compound	space group	case	method	remark	result
CaMg₃Ag₄	No. 123	-	ML-r2SCAN	-	estimated VBM–CBM gap 0.00 eV
Ti₃Ca₇	No. 141	-	ML-r2SCAN	-	shear modulus G 13.8 GPa
a-Bi₁₂Te₅₁Si₃₇	-	-	ML-r²SCAN with HSE06's shift	a learned potential made the glass; this method failed a lab check	estimated Tauc-plot optical bandgap 1.05 eV
monolayer MoS₂/a-Y₀.₇Nd₀.₃O₁.₅ interface	-	-	ML-r²SCAN with hybrid band edges	a learned potential made the glass; this method failed a lab check; 4f levels left out	conduction-edge offset (insulator minus the semiconductor) 3.47 eV
K₃Ba₂UO₆	No. 12	-	ML-r²SCAN+U	-	shear modulus G 29.6 GPa
FeAsS	No. 14	point defect P_S, in the growth limit that most favours this defect	ML-r²SCAN with HSE06 band edges	further charges may be stable	defect formation enthalpy with the Fermi energy at midgap 0.41 eV
In₂GeTe₄	No. 82	-	ML-HSE06 with spin-orbit coupling where it matters, averaged at 300 K, over all directions	-	direction-averaged hole mass from HSE06 0.57 m0
amorphous 30.4Ta₂O₅–29.6Al₂O₃–40SiO₂ (mol%)	-	-	an ML model of a learned potential	-	ρ_mass 4.46 g/cm^3
YTa₃N₆	No. 11	neutral point defect V_N, in the nitrogen-rich limit	ML-r2SCAN	-	ΔE_f 0.37 eV
Pt3B	Cmcm	-	ML-r2SCAN	-	shear modulus G 45.6 GPa
Al0.1875Ga0.8125As0.875P0.125/Si on GaAs(001)	-	-	ML-HSE06+SOC	this method failed a lab check	valence band lineup (first layer measured from the second layer) -0.03 eV
CeAg₂TeO₆(10-14)	No. 148	from the bulk band edges	ML-HSE06	-	ionization potential 7.07 eV
HfSc₁₀In₅Si₃Pd₁₈	No. 115	-	ML-r2SCAN	-	formation enthalpy -0.89 eV per atom
Ba₈As₅At	No. 82	-	ML-r²SCAN+rVV10	-	m_h 0.91 m0
chalcopyrite MgGeAs₂(001) on tetragonal HfO₂(101)	-	-	ML-r²SCAN+rVV10	this method failed a lab check	ideal work of separation (W_sep) 0.95 J/m²
a-K₁₀Te₅₇As₃₃	-	-	ML-r²SCAN with HSE06's shift	a learned potential made the glass; this method failed a lab check	estimated Tauc-plot optical bandgap 0.74 eV
largely disordered MgSr on amorphous HfO2 with 4.5 O/nm² between them	-	-	ML-r2SCAN	a learned potential made the glass	unrelaxed work of separation 3.18 J/m²
amorphous 62Al₂O₃–23Ta₂O₅–15Li₂O (mol%)	-	-	ML-r²SCAN+rVV10	a learned potential made the glass	formation energy per atom -3.08 eV per atom
Sn₂₆O₃Ti₂₁	No. 6	-	ML-r2SCAN	-	shear modulus G 47.1 GPa
C₄H₆AgCl₃O₃S	No. 2	-	ML-r²SCAN+rVV10	-	bulk modulus K 15.2 GPa
ZnHg₃PtS₆	No. 32	-	ML-r2SCAN	-	m_e* 0.229 m0
La₆Ga₂Al	No. 185	-	ML-r2SCAN	-	unscreened plasma frequency 1.57 eV
CuZn(110) on Cu2O(111) (cuprite structure)	-	-	ML-r²SCAN+rVV10 with HSE06 band edges	-	Schottky barrier height for electrons 1.04 eV
amorphous La44Nb39Fe17 oxide	-	-	ML-r²SCAN with HSE06's shift	a learned potential made the glass; this method failed a lab check	estimated Tauc-plot optical bandgap 4.39 eV